Estimated by a model fitted to DFT

| formula | functional | remark | interfacial work of separation [J m⁻²] |
|---|---|---|---|
| I4/mmm Pt<sub>2</sub>Si(101) on a Cmcm Nb<sub>2</sub>B<sub>3</sub>(010) substrate | ML-estimated r2SCAN+rVV10 | - | 4.02 |
| Im-3m W(110) on P63mc ZnS(0001)B | ML-estimated r2SCAN+rVV10 | this method failed a lab check: work of separation | 2.14 |
| F-43m ScPtSb(110) on a F-43m InAs(100) substrate | ML-estimated r2SCAN+rVV10 | - | 1.33 |
| P6<sub>3</sub>/mmc Ru(10-11) on a P4<sub>2</sub>/mnm GeO<sub>2</sub>(100) substrate | ML-estimated r2SCAN+rVV10 | this method failed a lab check: work of separation | 1.49 |
| P6/mmm YGa2(10-11) on P63/mmc LaSeF(10-12) | ML-estimated r2SCAN+rVV10 | this method failed a lab check: work of separation | 1.36 |
| P6<sub>3</sub>/mmc TaS<sub>2</sub>(0001) on an I4<sub>1</sub>md TaAs(001) substrate | ML-estimated r2SCAN+rVV10 | - | 2.78 |
| P6<sub>3</sub>/mmc V<sub>2</sub>AlC(0001) on a P6/mmm NbB<sub>2</sub>(10-11) substrate | ML-estimated r2SCAN+rVV10 | - | 4.53 |
| I4/mcm TiSb<sub>2</sub>(101) on an I4/mmm Ba<sub>2</sub>ZrO<sub>4</sub>(110) substrate | ML-estimated r2SCAN+rVV10 | this method failed a lab check: work of separation | 1.15 |
| I4/mcm Pt<sub>3</sub>Ge(211) on an Im-3m W(110) substrate | ML-estimated r2SCAN+rVV10 | - | 4.85 |
| Pd(001) deposited on rutile-type IrO<sub>2</sub>(101) | ML-estimated r2SCAN+rVV10 | this method has passed no lab check, and failed one on pairs that react | 2.52 |
| Pm-3m HfRu(110) on a P4/mmm MnIr(101) substrate | ML-estimated r2SCAN+rVV10 | - | 4.38 |
| Pm-3m Sc<sub>3</sub>InN(100) on a Pa-3 MgTe<sub>2</sub>(100) substrate | ML-estimated r2SCAN+rVV10 | this method failed a lab check: work of separation | 2.73 |